* BaZnGeSe4 (Ama2, orthorhombic): ML-r2SCAN+rVV10 formation energy -1.11 eV/atom
* CaPtAu (Imma, orthorhombic): ML-r2SCAN meta-GGA estimated bandgap energy 0.00 eV
* NaPH2 (C2/c): ML-r2SCAN+rVV10 formation energy -0.27 eV/atom
* Si0.72Mg0.28O1.126N0.396 glass: ML-r2SCAN+rVV10 (remark: a learned potential made the glass) Young's modulus 118 GPa
* Fe4ZrO8 (20-1) surface (C2/m, monoclinic): ML-r2SCAN meta-GGA ionization energy 6.82 eV
* amorphous Sc63Sr28La7Si2 oxide: ML-HSE06 hybrid DFT (remark: a learned potential made the glass) estimated electronic gap counting tail states 4.83 eV
* SrCa2Cu (110) surface (P4/mmm, tetragonal): ML-r2SCAN meta-GGA workfunction 2.72 eV
* Sc2RuCu (Fm-3m, cubic): ML-r2SCAN meta-GGA average linear thermal expansivity at T = 300 K 10.8 ppm/K
* K5NiAg5TeO8 (C2/m): ML-r2SCAN meta-GGA formation energy -0.96 eV/atom
* SnTe (100) [Fm-3m]/Cu2ZnSnS4 (100) [I-4] interface: ML-r2SCAN+rVV10 (remark: this method failed a lab check) work of interfacial separation 0.60 J/m^2
* Mg2ZnB2 (P4/mnc, tetragonal): ML-DFT (PBEsol) estimated bandgap energy 0.00 eV
* Cd0.875Mg0.125Te/MgTe interface (substrate: GaSb(001)): ML-HSE06 with spin–orbit coupling (remark: this method failed a lab check) Ev(first layer) - Ev(second layer) 0.69 eV
* Cr (110) coating on Sn-terminated 211 MAX-type Ti2SnC (0001): ML-r2SCAN+rVV10 (remark: this method failed a lab check) work of separation (WoS) 3.18 J/m^2
* Cs3LaF6 (C2/m, monoclinic): ML-HSE06 hybrid DFT estimated bandgap energy 7.73 eV
* monolayer WS2 supported on Ru (10-10): ML-r2SCAN+rVV10 unrelaxed W_sep 1.57 J/m^2
* CuMo on amorphous SiO2: ML-r2SCAN meta-GGA (remark: a learned potential made the glass; this method failed a lab check) WF_eff 3.98 eV
* AuSbS3 (P21/m, monoclinic): ML-HSE06 hybrid DFT estimated bandgap energy 0.36 eV
* La13In4SbN4 (I4/mmm, tetragonal): ML-r2SCAN, quasi-harmonic to first order direction-averaged linear expansion coefficient αL(300 K) computed with the r2SCAN functional 10.2 ppm/K
* film of Ta2Se3 (10-1) [P21/m] on MgO (100) [Fm-3m], coincidence cell 2: ML-r2SCAN+rVV10 with HSE06 band edges (remark: this method failed a lab check) Schottky barrier to the conduction band 4.80 eV
* TlPTeS2 (P1, triclinic): ML-r2SCAN+rVV10 bulk modulus B 18.1 GPa
* P-3m1 PtSe2(0001) on I41/a HfGeO4(001): ML-r2SCAN+rVV10 (remark: this method failed a lab check) work of interfacial separation 0.37 J/m^2
* CrAs8Rh10Au (P4/mmm): ML-r2SCAN meta-GGA estimated bandgap energy 0.00 eV
* AgPtAsS2 (Cmc21, orthorhombic), neutral point defect Vac_Ag, Ag-rich: ML-r2SCAN meta-GGA formation energy E_f 0.43 eV
* ordered In0.75Al0.25Sb (P-43m, cubic), point defect Ni_In: ML-r2SCAN+rVV10 with HSE06 band edges (remark: further charges may be stable) (0/-) thermodynamic transition level above the valence band edge 0.18 eV